Machine-learning estimates, not calculations

quartz-type germanium dioxide, Li-Mg pair (Li_i–Mg_Ge) | surrogate HSE06 hybrid DFT | association energy (> 0 is attractive) for Mg_Ge²⁻ + Li_i¹⁺ ⇌ (Mg_Ge-Li_i)¹⁻ 2.18 eV
A-type lanthanum oxide, Ta-C pair (Ta_La–C_La) | surrogate HSE06 hybrid DFT | association energy (> 0 is attractive) for C_La¹⁺ + Ta_La²⁺ ⇌ (C_La-Ta_La)³⁺ 0.79 eV
Y2O3 (Ia-3), Si migration by the vacancy mechanism, bixbyite, on O's site, paired with a vacancy of O, charge +2 | ML-estimated HSE06 hybrid DFT | migration barrier 2.18 eV
alpha-alumina, C-Ti pair (C_i–Ti_Al) | estimated HSE06 hybrid DFT | association energy (> 0 is attractive) for Ti_Al¹⁻ + C_i²⁻ ⇌ (Ti_Al-C_i)³⁻ 0.21 eV
InGaZnO4 (IGZO) (P2/m), W-Ga pair (W_Ga–Ga_Zn), an ordered alloy | ML-HSE06 hybrid DFT (remark: shallow levels aren't counted) | transition level (4+/3+) below E_c 1.27 eV
alpha-quartz silica (P3_221), Na-Ga pair (Na_i–Ga_O) | estimated HSE06 hybrid DFT | association energy (> 0 is attractive) for neutral defects 4.8 eV
4H-SiC (P63mc), B on C's site next to Hf on C's site | estimated HSE06 hybrid DFT (remark: shallow levels aren't counted) | triple donor level (3+/2+) above E_v 0.03 eV
monoclinic hafnium oxide (P2_1/c), Ni-Be pair (Ni_i–Be_i) | surrogate HSE06 hybrid DFT | association energy (> 0 is attractive) for n-type limit, E_F = E_c 0.43 eV
tetragonal rutile tin dioxide, Ga-Cu pair (Ga_Sn–Cu_Sn) | ML-HSE06 hybrid DFT (remark: shallow levels aren't counted) | triple acceptor level (2-/3-) above E_v 2.09 eV
beta-Ga2O3 (C2/m), As on O's site next to Fe on Ga's site | surrogate HSE06 hybrid DFT (remark: shallow levels aren't counted) | transition level (4+/3+) above E_v 1.17 eV
Si (silicon), Na-Cu pair (Na_i–Cu_i) | ML-predicted HSE06 hybrid DFT | association energy (> 0 is attractive) for neutral defects 0.37 eV
ZnSe (zinc selenide), P interstitial migration, singly negative | estimated r2SCAN meta-GGA | migration barrier 0.89 eV
C (Fd-3m), Sn on C's site next to interstitial Li | ML-predicted HSE06 hybrid DFT | association energy (> 0 is attractive) for neutral defects 1.37 eV
ZnTe (F-43m), Zr migration by the interstitial mechanism, zinc-blende, charge +4 | ML-predicted r2SCAN meta-GGA | migration barrier 1.74 eV
MgO (magnesium oxide), Sc-Ga pair (Sc_Mg–Ga_Mg) | ML-HSE06 hybrid DFT (remark: shallow levels aren't counted) | transition level (2+/0) below E_c 1.4 eV
h-boron nitride (P6_3/mmc), vacancy-Mg pair (V_N–Mg_B) | surrogate HSE06 hybrid DFT (remark: shallow levels aren't counted) | acceptor level (0/1-) above E_v 4.35 eV